Properties predicted by machine learning (not first-principles results):

Sr₂CoH₆ [Fm3̄m], at a temperature of 300 K / ML-r2SCAN / monoisotopic lattice thermal conductivity 13.0 W/(m·K)